Rough figures, taken from calculations and perturbed at random

formula, space group, system, theory, remark, result
Ga2O3, "C2/m, monoclinic", "In_i diffusion, β-phase, q = +3", approximate r²SCAN, "In r2SCAN a form with the displaced host atom further from the guest, or the host further rearranged, lies up to 0.2 eV below the lowest compact form", migration barrier along [0 1 0] 1.21 eV
HfO4Zr, "Pc, monoclinic", "N_O-V_O pair, an ordered alloy", approximate HSE, a level of N_O–v_O may be missing, (3+/1+) CTL above the VBM 1.93 eV
La2O3, P-3m1, "B migration by the interstitial mechanism, hexagonal, charge -1, unpaired electrons: 2", approximate HSE, "If the spin changes on the way, to 0 unpaired electrons, the barrier in r2SCAN could be as low as 1.32 eV; If the spin changes on the way, to 0 unpaired electrons, the barrier in HSE06 could be as low as 1.39 eV", ΔE_m for migration in the (0 0 1) plane 1.86 eV
alpha-Al2O3, R-3c, Hf on Al's site next to Zr on Al's site, approximate HSE, -, binding energy E_b for (Hf_Al–Zr_Al)^2+ formed from Hf_Al^1+ + Zr_Al^1+ (energy released on pairing) -0.4 eV
Si, -, C_Si-Fe_i pair, approximate HSE, -, (1+/0) CTL above the VBM 0.64 eV
monoclinic HfO2, P21/c, Nb on Hf's site next to Zr on Hf's site, approximate HSE, -, binding energy E_b for (Nb_Hf–Zr_Hf)^1+ formed from Nb_Hf^1+ + Zr_Hf^0 (energy released on pairing) 0.29 eV
O2Ti, "P4_2/mnm, tetragonal", "Sn–vacancy pair moving on the Ti sublattice, rutile, q = -4", approximate HSE, -, migration barrier along [0 0 1] 2.41 eV
α-quartz O2Si, "P3_221, trigonal", P_Si-H_i pair, approximate HSE, the host may rearrange around P_Si–H_i(-2), binding energy E_b for (P_Si–H_i)^2- formed from P_Si^1- + H_i^1- (energy released on pairing) 0.01 eV